At the ML-r²SCAN+U level, monoclinic MnZn2TiO6 (space group P21/c) shows a separation of the two highest valence bands in the VBM spin channel of 0.002 eV.
According to ML-r²SCAN+rVV10, Mn2Cr2Se5O8 (space group P-1) has a longitudinal elastic wave velocity (vl) of 4.41 km/s.